Within ML-r²SCAN+rVV10 shifted to the HSE06 gap, Cs2Hg2PdI8Br4 in P-1 is found to have a RI at 589 nm (along c) of 2.9.

Within ML-r²SCAN shifted to the HSE06 gap, CsPu$_2$F$_7$ in Cmmm, No. 65 is found to have a RI at 589 nm (along c) of 1.5.

Ga2(FO2)(FO3) in Ima2 was studied in ML-r²SCAN shifted to the HSE06 gap, where its RI at 589 nm (along c) equals 1.7.

Within ML-r²SCAN shifted to the HSE06 gap, LaY$_2$LuO$_6$ in C2/c, No. 15 is found to have a RI at 589 nm (along c) of 2.0.

Pb$_3$O$_2$F$_2$ in Pmma, No. 51 was studied in ML-r²SCAN+U shifted to the HSE06 gap, where its RI at 589 nm (along c) equals 2.2.

BiPb2GaO6 in R3 was studied in ML-r²SCAN shifted to the HSE06 gap, where its RI at 589 nm (along c) equals 2.7.

Within ML-r²SCAN+U shifted to the HSE06 gap, TbNiF$_5$ in C2/c, No. 15 is found to have a RI at 589 nm (along c) of 1.5.

Rb$_2$LiPH$_2$ in P$\bar{1}$, No. 2 was studied in ML-r²SCAN+rVV10 shifted to the HSE06 gap, where its RI at 589 nm (along c) equals 2.1.